Moreover, CuAlN0.02Br3.98 (P-42c) has an ML-estimated forbidden gap of 4.7 eV. Moreover, Hf<sub>0.06</sub>Pb<sub>0.94</sub>Se<sub>2</sub> has an ML-estimated forbidden gap of 1.1 eV. Moreover, Pb<sub>0.94</sub>K<sub>0.06</sub>Se has an ML-estimated forbidden gap of 0.21 eV. Moreover, Na<sub>0.2</sub>SrC<sub>1.8</sub>O<sub>2</sub> has an ML-estimated forbidden gap of 3.6 eV. Moreover, Ba<sub>2</sub>MnSbP has an ML-estimated forbidden gap of 0.9 eV. Moreover, Zn<sub>0.24</sub>Mg<sub>0.76</sub>S has an ML-estimated forbidden gap of 4.5 eV. Moreover, KAg<sub>0.08</sub>Hg<sub>0.92</sub>F<sub>3</sub> has an ML-estimated forbidden gap of 3.2 eV. Moreover, Si<sub>3</sub>As<sub>4</sub> has an ML-estimated forbidden gap of 0.73 eV. Moreover, BaIn<sub>2</sub>GeSe<sub>6</sub> has an ML-estimated forbidden gap of 3.2 eV. Moreover, Cu<sub>0.59</sub>In<sub>0.575</sub>Si<sub>0.42</sub>S<sub>1.6</sub>Se<sub>0.4</sub> has an ML-estimated forbidden gap of 2.3 eV. Moreover, Eu<sub>2</sub>In<sub>5</sub>BrO<sub>9</sub> has an ML-estimated forbidden gap of 2.2 eV. Moreover, K<sub>3</sub>Ga<sub>3</sub>Ge<sub>7</sub>Te<sub>20</sub> has an ML-estimated forbidden gap of 1.2 eV.